Rough figures, taken from calculations and perturbed at random.

Result for the interface between Ge and the Si(110) substrate, approximate DFT-r2SCAN level, conduction-band offset (Ge minus Si): -0.02 eV.
For the In0.25Ga0.75As-on-GaAs(001) heterointerface, the approximate DFT-HSE06 conduction-band offset (In0.25Ga0.75As minus GaAs) is about -0.21 eV.
For the interface of Si0.5Ge0.5 on Ge(001) (remark: the alloy is an ordered stand-in), approximate DFT-HSE06 gives the conduction-band offset (Si0.5Ge0.5 minus Ge) as -0.2 eV.
System: the interface between Ge and the Si(001) substrate; functional: approximate DFT-r2SCAN; conduction-band offset (Ge minus Si): 0.46 eV.
When the interface of Al0.25Ga0.75N on GaN(0001) is treated with approximate DFT-r2SCAN, the conduction-band offset (Al0.25Ga0.75N minus GaN) is 0.3 eV.
Property: conduction-band offset (Ge minus Si); system: the interface between Ge and the Si(111) substrate; approximate DFT-HSE06 value: 0.41 eV.
This section concerns the interface of Si0.75Ge0.25 on Si(110) (remark: the alloy is an ordered stand-in), whose conduction-band offset (Si0.75Ge0.25 minus Si) in approximate DFT-HSE06 is -0.2 eV.
According to approximate DFT-r2SCAN, the conduction-band offset (GaAs minus Ge) for the interface of GaAs on Ge(110) equals about 0.13 eV.
If approximate DFT-HSE06 is used for the interface of Si on Si0.75Ge0.25(001) (remark: the alloy is an ordered stand-in), the resulting conduction-band offset (Si minus Si0.75Ge0.25) is 0.0 eV.
Going by approximate DFT-r2SCAN, the conduction-band offset (InAs minus GaSb) for the interface of InAs on GaSb(001) should be about -0.76 eV.
We report the approximate DFT-r2SCAN conduction-band offset (Al0.5Ga0.5As minus GaAs) for the Al0.5Ga0.5As-on-GaAs(001) heterointerface as about 0.36 eV.
For the Al0.25Ga0.75N-on-GaN(0001) heterointerface, the approximate DFT-r2SCAN conduction-band offset (Al0.25Ga0.75N minus GaN) is about 0.3 eV.
Entry for the AlAs-on-GaAs(001) heterointerface: approximate DFT-r2SCAN conduction-band offset (AlAs minus GaAs) = 0.10 eV.
Using approximate DFT-r2SCAN, we find that the conduction-band offset (GaAs minus Ge) for the interface of GaAs on Ge(001) is -0.2 eV.
This section concerns the interface of Si0.5Ge0.5 grown on (111) silicon (remark: the alloy is an ordered stand-in), whose conduction-band offset (Si0.5Ge0.5 minus Si) in approximate DFT-HSE06 is 0.00 eV.
With approximate DFT-HSE06, the conduction-band offset (Si0.5Ge0.5 minus Si) for the interface of Si0.5Ge0.5 grown on (110) silicon (remark: the alloy is an ordered stand-in) is -0.02 eV.
The value we adopt for the approximate DFT-HSE06 conduction-band offset (Si0.5Ge0.5 minus Ge) of the interface of Si0.5Ge0.5 grown on (001) germanium (remark: the alloy is an ordered stand-in) is about -0.31 eV.
